These calculated values have been blurred a little, so none is exact.

The approximate r2SCAN+rVV10 with HSE06 band edges result for the band offset VBM(ZrNBr) − VBM(HfNI) of a bilayer with HfNI on top of ZrNBr (remark: this method failed a lab check: barrier for holes) is -1.6 eV.
Our approximate r2SCAN+rVV10 with HSE06 band edges estimate of the band offset VBM(HfS3) − VBM(In2Se3-oct) for In2Se3-oct on HfS3 (remark: this method failed a lab check: barrier for holes) is about 0.06 eV.
For Bi2Te2S on MoO3 (remark: unreliable, as it has next to no gap; this method failed a lab check: barrier for holes), approximate r2SCAN+rVV10 with HSE06 band edges gives the band offset VBM(MoO3) − VBM(Bi2Te2S) as -2.32 eV.
The value we adopt for the approximate r2SCAN+rVV10 with HSE06 band edges band offset VBM(Mg(OH)2) − VBM(SnO) of SnO on Mg(OH)2 (remark: this method failed a lab check: barrier for holes) is about 0.5 eV.
For a bilayer with W0.75Mo0.25S2 on top of MoSeS (remark: this method failed a lab check: barrier for holes), the approximate r2SCAN+rVV10 with HSE06 band edges band offset VBM(MoSeS) − VBM(Mo0.25W0.75S2) is about -0.50 eV.
This section concerns arsenene on SnSe2 (remark: this method failed a lab check: barrier for holes), whose band offset VBM(SnSe2) − VBM(arsenene) in approximate r2SCAN+rVV10 with HSE06 band edges is about -0.4 eV.
For a bilayer with LaOBr on top of GeBi2Te4 (remark: this method failed a lab check: barrier for holes), the approximate r2SCAN+rVV10 with HSE06 band edges band offset VBM(GeBi2Te4) − VBM(LaOBr) is 3.11 eV.
Estimated band offset VBM(HfS2) − VBM(PtTe2) for a bilayer with PtTe2 on top of HfS2 (remark: unreliable, as it has next to no gap; this method failed a lab check: barrier for holes) (approximate r2SCAN+rVV10 with HSE06 band edges): -2.4 eV.
With approximate r2SCAN+rVV10 with HSE06 band edges, the band offset VBM(SnS) − VBM(PtTeSe) for a bilayer with PtTeSe on top of SnS (remark: this method failed a lab check: barrier for holes) is about 0.23 eV.
The entry for HfNBr on MoS2 (remark: this method failed a lab check: barrier for holes) records the approximate r2SCAN+rVV10 with HSE06 band edges band offset VBM(MoS2) − VBM(HfNBr) as about 1.03 eV.
As for a bilayer with PtTeS on top of MoS2 (remark: this method failed a lab check: barrier for holes), the band offset VBM(MoS2) − VBM(PtTeS) with approximate r2SCAN+rVV10 with HSE06 band edges comes out at about -0.1 eV.
Within approximate r2SCAN+rVV10 with HSE06 band edges, the band offset VBM(MoSe2) − VBM(WTe2) for a bilayer with WTe2 on top of MoSe2 (remark: this method failed a lab check: barrier for holes) comes to -1.28 eV.
Approximate r2SCAN+rVV10 with HSE06 band edges band offset VBM(BiOBr) − VBM(LaOCl) for a bilayer with LaOCl on top of BiOBr (remark: this method failed a lab check: barrier for holes): about 0.69 eV.
